Surrogate-model predictions

| Formula | Symmetry | System | Method | Remark | Result |
|---|---|---|---|---|---|
| beta-Si3N4 | - | complex of substitutional Ta on the Si sublattice and Ta in place of one Si atom | estimated HSE06 | shallow levels aren't counted | +1/0 thermodynamic level (from VBM) 3.3 eV |
| 4H-SiC | - | O_Si-S_C complex | ML-predicted HSE06 | - | charge-neutral pair binding energy 3.88 eV |
| bulk 2H-WS2 | - | interstitial Na beside a Li interstitial | ML-estimated HSE06 | - | binding energy for all-neutral constituents -0.41 eV |
| wurtzite BeO | P63mc | K at a site normally held by Be with the Li-on-Be substitution as its nearest neighbour | estimated HSE06 | - | energy gain upon K_Be(+1) + Li_Be(0) → K_Be–Li_Be(+1) 1.26 eV |
| monoclinic Ga2O3 | - | Al at a site normally held by Ga next to one Mn atom in an interstitial position | ML-HSE06 | - | defect-pair binding energy for Al_Ga(0) + Mn_i(+2) → Al_Ga–Mn_i(+2) -0.02 eV |
| rock-salt MgO | - | C_i defect in the first coordination shell of the F-on-O substitution | ML-HSE06 | - | charge-neutral pair binding energy 2.98 eV |
| monoclinic HfO2 | - | Nb on Hf's site next to P on Hf's site | surrogate HSE06 | - | defect-pair binding energy for Nb_Hf(+1) + P_Hf(+1) → Nb_Hf–P_Hf(+2) 0.23 eV |
| wurtzite GaN | - | C on N's site next to Y on Ga's site | ML-predicted HSE06 | - | reaction energy gain for C_N(+3) + Y_Ga(0) + 2 h⁺ → C_N–Y_Ga(+5) 0.85 eV |
| bulk 2H-MoS2 | - | 1NN complex of one Zn atom in place of a host Mo atom with substitutional Y on the Mo site | ML-predicted HSE06 | - | binding energy (positive if they attract) (Fermi level at the valence band's top) 0.91 eV |
| wurtzite AlN | - | Ta_Al-Li_i pair | estimated HSE06 | shallow levels aren't counted | 0/-1 level below the conduction band minimum 0.81 eV |
| monoclinic ZrO2 | - | Sn on the Zr sublattice with Ga at a site normally held by Zr as its nearest neighbour | ML-predicted HSE06 | - | binding energy (positive if they attract) (Ga_Zr(+1) + Sn_Zr(+1) → Ga_Zr–Sn_Zr(+2)) 0.29 eV |
| BN | F-43m | Sn on B's site next to interstitial H | surrogate HSE06 | - | complex binding energy with E_F at the valence band's top -0.34 eV |
| wurtzite ZnO | - | Y_Zn-V_Zn complex | ML-HSE06 | - | binding energy for E_F pinned at the valence band's top 0.2 eV |
| Hf0.5Zr0.5O2 in hafnia's polar orthorhombic form, with Hf and Zr in alternate (001) planes | - | one Ca atom in place of a host Zr atom next to the Y_Zr substitutional defect | surrogate HSE06 | - | energy gain upon Ca_Zr(0) + Y_Zr(0) → Ca_Zr–Y_Zr(0) 0.6 eV |
| zinc-blende GaAs | - | Ga_As-Mg_Ga complex | ML-HSE06 | shallow levels aren't counted | (-1/-2) level measured from the valence band maximum 1.11 eV |
| α-quartz SiO2 | - | N at an O site paired with an O_i interstitial | estimated HSE06 | - | charge-conserving binding energy for N_O(0) + O_i(0) → N_O–O_i(0) 2.02 eV |